Machine-learning estimates, not calculations

Compound	Theory	Remark	Work of separation [J/m²]
cubic C (110)/trigonal CaMg$_2$N$_2$ (0001)	surrogate r2SCAN+rVV10	-	1.3
scheelite-structured CaMoO$_4$ (112)/AgMg (110) interface	surrogate r2SCAN+rVV10	this method failed a lab check: a work of adhesion's change between two substrates	0.8
rock-salt ThP (100)/CrB-type TaB (010)	surrogate r2SCAN+rVV10	-	3
rhombohedral NaScO$_2$ (10$\bar{1}$4)/half-Heusler YPtSb (100)	surrogate r2SCAN+rVV10	-	0.7
cubic SrTl (100)/cubic HfW$_2$ (100)	surrogate r2SCAN+rVV10	-	2.8
cubic HoTe (100)/cubic Si (100)	surrogate r2SCAN+rVV10	this method failed a lab check: work of separation	1.4
orthorhombic InPO$_4$ (011)/orthorhombic BaCO$_3$ (101)	surrogate r2SCAN+rVV10	-	1.3
orthorhombic CaTiO$_3$ (100)/monoclinic ZrSe$_3$ (001)	surrogate r2SCAN+rVV10	-	0.4
antifluorite Mg$_2$Si (110)/tetragonal Cu$_2$HgGeS$_4$ (110)	surrogate r2SCAN+rVV10	-	1.4
Fm-3m TiN(100) on R-3m RbTmO2(0001)	surrogate r2SCAN+rVV10	this method failed a lab check: work of separation	0.3
hexagonal MnAs (10$\bar{1}$0)/cubic Ir (111)	surrogate r2SCAN+rVV10	-	3
R-3 ScCl3(0001) on I-42d AgAlTe2(103)	surrogate r2SCAN+rVV10	-	0.2
cubic ZrIr$_3$ (111)/cubic YB$_6$ (111)	surrogate r2SCAN+rVV10	-	5.1
cubic NiMnSb (100)/hexagonal SrAg$_5$ (0001)	surrogate r2SCAN+rVV10	-	2.3
cubic NiAl (111)/fcc Co (100)	surrogate r2SCAN+rVV10	-	3.8
rhombohedral RbNdSe$_2$ (0001)/rhombohedral Sb$_2$Te$_2$Se (0001)	surrogate r2SCAN+rVV10	-	0.3
B2 TiTc (100)/tetragonal BaO$_2$ (110)	surrogate r2SCAN+rVV10	this method failed a lab check: work of separation	5
tetragonal ZrO$_2$ (001)/tetragonal AgLaOS (001)	surrogate r2SCAN+rVV10	-	0.7
monoclinic Ir$_4$Si$_5$ (001)/CsCl-type YbIn (100)	surrogate r2SCAN+rVV10	-	2.7
cubic LaS (100)/hexagonal Zr$_5$Al$_3$C (10$\bar{1}$0)	surrogate r2SCAN+rVV10	-	1.5
hexagonal Sr (0001)/tetragonal Bi$_2$O$_2$Se (103)	surrogate r2SCAN+rVV10	this method failed a lab check: work of separation	1.8
cubic ScAl$_3$ (110)/orthorhombic Ca$_2$SnO$_4$ (010)	surrogate r2SCAN+rVV10	this method failed a lab check: work of separation	3.1
hexagonal Re (0001)/monoclinic CaGa$_4$O$_7$ (100)	surrogate r2SCAN+rVV10	this method failed a lab check: work of separation	2.2
cubic NiAl (111)/antifluorite Rh$_2$P (111)	surrogate r2SCAN+rVV10	-	4.4